Task: estimate the ML-r²SCAN result for an isolated Mn impurity in fcc copper.
Answer: E<sub>sol</sub> relative to the pure solute element 0.16 eV

Task: estimate the ML-r²SCAN result for tetragonal Mg<sub>6</sub>Ga<sub>5</sub>Co<sub>3</sub>NiAu [I4/mmm, No. 139].
Answer: bulk elastic modulus 82 GPa

Q: What does ML-r²SCAN+rVV10 with HSE06 band edges give for perovskite Ti<sub>3</sub>AlC(100) on a trigonal Cs<sub>2</sub>PtC<sub>2</sub>(10-10) substrate (remark: this method failed a lab check)?
A: The barrier height Φ<sub>Bn</sub> is 1.22 eV.

Q: What does ML-HSE06 give for Rb2LiBiF6 [Cmmm]?
A: The electronic part of the relative permittivity (ε<sub>el</sub>) is 2.34.

Q: What does ML-r²SCAN with HSE06 band edges give for a Mn<sub>Ga</sub> center in triclinic MnGa<sub>2</sub>TeS<sub>3</sub> [P1, No. 1] (growth conditions most conducive to defect formation) (remark: further charges may be stable)?
A: The formation energy with the Fermi level at midgap is 0.32 eV.

Task: estimate the ML-r²SCAN with HSE06 band edges result for a V<sub>Ga</sub> center in orthorhombic MnFeGaO<sub>4</sub> (manganese iron gallium oxide) [Imma, No. 74] (growth conditions most conducive to defect formation) (remark: further charges may be stable).
Answer: formation energy with the Fermi level at midgap 1.99 eV

Task: estimate the ML-r²SCAN result for Au2Yb2O7 [Fd-3m].
Answer: formation energy per atom -1.60 eV per atom

Task: estimate the ML-r²SCAN result for monoclinic Ca<sub>2</sub>ScAlFeIr<sub>3</sub> [Cm, No. 8].
Answer: G 45.0 GPa